{"formula": "LuAlP₂O₈", "sg": "C2/m", "xc": "ML-r2SCAN", "lattice vibrational free energy at 298 K [meV per atom]": 77}